Estimates, from a fitted model

For each compound: ML-estimated total thermal conductivity [W/m·K]; ML-estimated polycrystalline bulk modulus [GPa]
RbZn2Si2 [#139]: 22 41.9
GeS0.28Se0.72: 1.4 37.5
BiGa3S6: 1.2 36.1
As2Au: 15 100
KBr0.97Cl0.03: 3.0 15.4
BiCa4B3O10: 1.7 89
BiSbS3 [#62]: 0.79 34.4
CeTe1.8525Se0.0975: 3.0 59
Hg3Cs7BrCl12: 0.44 12.2
Co0.2Mn0.8S: 2.6 61
BiLiTe2: 0.70 30.4
Mg2Ge0.56Si0.44: 4.0 54
BeSb [#61]: 13 70
YbNdDyYGe4O14: 2.9 138
CaNaSb: 2.2 33.2
Zn2TbP2: 4.2 79